Ga2PAs in I-42d, As on Ga's site
functional: ML-HSE
remark: further charges may be stable
(+/0) CTL above the VBM: 0.95 eV

La3N4H3 in Fm-3m
functional: ML-r2SCAN, without spin-orbit coupling, over all directions
average electron effective mass: 0.60 mₑ

73.1ZrO2-19.8Ga2O3-7.2ZnO glass (mol%)
functional: ML-r2SCAN+rVV10
remark: a learned potential made the glass
Young's modulus: 129 GPa

TaRuSb(110)/CuInTe2(110)
functional: ML-r2SCAN+rVV10
remark: this method failed a lab check
work of interfacial separation: 1.95 J m⁻²

Ba3BiTe7Rh4Au4 in Cm
functional: ML-GGA-PBEsol
E_form: -0.62 eV per atom

monoclinic VMnAl2O6 in C2/c, monoclinic
functional: ML-HSE
estimated E_gap: 2.48 eV

(001) triclinic Mn7V6O24 surface in P-1, triclinic
functional: ML-r2SCAN+U
E_surf: 0.66 J m⁻²

20.5Al2O3-41SiO2-38.6TiO2 glass (mol%)
functional: ML-r2SCAN+rVV10
remark: a learned potential made the glass
density: 2.96 g/cm3

Mn5Ni3Sb4 in P-43m
functional: ML-r²SCAN
estimated E_gap: 0.00 eV

RbNi2S3 in R-3m
functional: ML-HSE
estimated E_gap: 1.68 eV

PtCoO2(0001)/cubic C(111), lattice match 2
functional: ML-r2SCAN+rVV10
remark: this method failed a lab check
work of interfacial separation: 6.33 J m⁻²

tetragonal PdBaF4 in P4/mbm, tetragonal, barium hopping between interstitial positions, ion charge: 2, path: the easiest
functional: ML-r2SCAN+rVV10 on a learned potential's paths
migration energy barrier: 0.78 eV